# Properties predicted by machine learning for materials that may not exist (not simulated directly)

[ML-r2SCAN] TaW2ReS8 [Cm]: bulk elastic modulus = 47.1 GPa
[ML-r2SCAN] RhMgAlSiN4(100) surface [I-4]: surface formation energy = 2.32 J/m^2